Estimated by a model fitted to DFT

When a Si–K defect pair (Si_O–K_Hf) in monoclinic HfO2 (space group P21/c) is calculated with ML-predicted HSE (remark: shallow levels aren't counted), the charge-state transition level (5+/3+) referenced to the VBM is 1.53 eV.
When a Zn–Ba defect pair (Zn_Zr–Ba_Zr) in ordered Hf0.5Zr0.5O2 (space group Pc) (alloy with ordered site occupancy) is calculated with ML-predicted HSE (remark: shallow levels aren't counted), the charge-state transition level (0/−) referenced to the VBM is 1.22 eV.
We ran surrogate HSE on Fe on Al's site next to a vacancy of N in wurtzite AlN (space group P63mc) (remark: shallow levels aren't counted) and found that its charge-state transition level (+/0) referenced to the VBM is 2.17 eV.